Within ML-r²SCAN+rVV10, amorphous Hf0.72Si0.18Al0.1O1.807N0.095 (remark: a learned potential made the glass) is found to have a Young's modulus of 137 GPa.
monoclinic TlHgICl2 (P21/m, monoclinic) was studied in ML-r²SCAN+rVV10, where its shear modulus equals 6 GPa.
an amorphous SiO2/HfO2 stack with an oxide layer whose cations are 75% neodymium and 25% molybdenum was studied in ML-r²SCAN (remark: a learned potential made the glass; this method failed a lab check; the HfO2 is largely crystalline), where its threshold shift equals -0.45 V.
Within ML-r²SCAN+rVV10, amorphous Si42Ta33La25 oxide (remark: a learned potential made the glass) is found to have a formation energy of -3.2 eV/atom.
monoclinic Cu2SnHgTe5As12Se17 (Pm, monoclinic) was studied in ML-r²SCAN+rVV10, where its energy of formation equals -0.1 eV per atom.
Within ML-r²SCAN+U+rVV10, monoclinic BaMnBr6 (C2/c, monoclinic) is found to have an energy of formation of -1.3 eV per atom.
Zr3Ni on amorphous HfO2 with 2 O/nm² between them was studied in ML-r²SCAN (remark: a learned potential made the glass; this method failed a lab check), where its effective work function equals 3.6 eV.
Within ML-r²SCAN+rVV10, I41/amd GdVO4(100) on Pnma GeS(100) (remark: this method failed a lab check) is found to have a work of separation of 0.4 J/m².
Cd and Be on each other's sites in tetragonal BeCd3Te4 (P-4m2, tetragonal) (charge: 0) was studied in ML-r²SCAN+rVV10, where its energy to exchange two nearby atoms equals -0.1 eV.
F on O's site in GeO2 (Pbcn) was studied in ML-r²SCAN with HSE06 band edges (remark: further charges may be stable), where its transition level above valence band (+1/0) equals 4.0 eV.
Within ML-r²SCAN+rVV10, the (010) facet of orthorhombic Sb3PS6 (Pmc21, orthorhombic) (from the bulk band edges) is found to have an ionization potential of 6.4 eV.
hexagonal SrRhN (P-62m, hexagonal) was studied in ML-GGA-PBEsol, where its bulk modulus equals 109 GPa.
the InP1−xSbx (x = 0.1875)/Al0.5625Ga0.4375As0.375Sb0.625 heterojunction on a (001) In0.625Al0.375As substrate was studied in ML-HSE06 + SOC (remark: this method failed a lab check), where its hole barrier from the first layer into the second equals -0.2 eV.
Within ML-r²SCAN, hexagonal Zr4Pt5 (P63/m, hexagonal) is found to have a plasma frequency of 2.8 eV.
Within ML-r²SCAN with HSE06 band edges, substitutional scandium on the titanium site in tetragonal TiAl2SiN4 (I-42m, tetragonal) (in the growth that favours it most) (remark: further charges may be stable) is found to have a formation energy with Fermi level in mid gap of 0.6 eV.
The (001) facet of triclinic Ir6Pt2Li8Br3 (P-1, triclinic) was studied in an ML model of the study of adsorption in HSE06+D4 (starting from r²SCAN's structures), where its adsorption energy of N by HSE06+D4 equals 1.5 eV.
Within ML-r²SCAN, orthorhombic Mn3AlGa3 (Cmcm, orthorhombic) is found to have a bulk modulus of 84 GPa.
Within ML-r²SCAN, monoclinic Sr2ZnO3 (Pm, monoclinic) (at 300 K) is found to have an isotopically pure lattice thermal conductivity of 4 W/(m K).
Within ML-r²SCAN+rVV10 with HSE06 band edges, the BaSrTi2O6(100) [perovskite (110)]/Ge3N4(10-10) interface is found to have a valence offset (film less substrate) of -1.5 eV.
orthorhombic K2NaAlO3 (Cmme, orthorhombic) was studied in ML-r²SCAN+U, where its energy of formation equals -2.3 eV per atom.
Within ML-r²SCAN, rhombohedral Hf2BiFeO6 (R3, rhombohedral) is found to have an energy of formation of -2.6 eV per atom.
amorphous 70.7SiO2·19.8B2O3·9.6TiO2 was studied in ML-r²SCAN+rVV10 (remark: a learned potential made the glass), where its formation energy equals -2.9 eV/atom.
Within ML-r²SCAN, hexagonal CaMoON2 (P63mc, hexagonal) is found to have a shear modulus of 55 GPa.
Within ML-r²SCAN, Sn in Rh at 850 K is found to have a free energy of segregation to grain boundaries of -0.5 eV.